A fitted model's guesses for possibly hypothetical materials.

ML-r2SCAN+U run on V6Cr6Si8Sn3O39 (P21/c) finished: estimated electronic band gap = 1.14 eV
ML-r2SCAN run on BaBrIn2Ge (I4mm) finished: estimated electronic band gap = 0.00 eV
ML-r2SCAN+U run on TeSe2O6 (R3) finished: estimated electronic band gap = 1.61 eV
ML-r2SCAN+rVV10 run on Ni2BaP2 (I4/mmm) finished: estimated electronic band gap = 0.00 eV
ML-r2SCAN run on Ho2ZrRe2Si3 (Cmcm) (remark: 4f levels left out) finished: estimated electronic band gap = 0.00 eV
ML-r2SCAN run on Ba2GeSi3 (Pnma) finished: estimated electronic band gap = 0.73 eV
ML-r2SCAN run on CuNb2Hf (P4/nmm) finished: estimated electronic band gap = 0.00 eV
ML-r2SCAN run on Ga8PdZr2 (P4/mmm) finished: estimated electronic band gap = 0.00 eV